Predictions of a model fitted to DFT (not calculations)

With ML-r2SCAN with HSE06 band edges, we obtain for the Li_{Sr} defect in Sr2Sn [Pnma, No. 62] (remark: further charges may be stable) a transition level above valence band (0/-1) of 0.0 eV.

Calculations on amorphous Zr54Hf42P4 oxide with ML-r2SCAN with HSE06's shift (remark: a learned potential made the glass; this method failed a lab check) yield a predicted Tauc gap of 5.2 eV.

Calculations on Na5TcO6 [C2/m, No. 12] with ML-optB86b-vdW yield a formation energy of -1.7 eV/atom.

With ML-r²SCAN, we obtain for CaAc2ZrO6 [P2_1/c, No. 14] (remark: without LO-TO splitting) a highest zone-center phonon frequency of 657 cm-1.

With ML-r²SCAN, we obtain for Y2WMnSi2C [Cm, No. 8] a formation energy of -0.6 eV/atom.

With ML-r²SCAN, we obtain for Mg6La2N [P-62m, No. 189] a shear modulus of 22 GPa.

Calculations on the Cl_{S} defect in Si3As2S3 [P2_1/c, No. 14] with ML-DD-RSH-CAM (remark: further charges may be stable) yield a transition level above valence band (+1/0) of 1.9 eV.

Calculations on Si at infinite dilution in indium [I4/mmm, No. 139] with ML-r²SCAN yield a heat of solution from its element of 1.2 eV.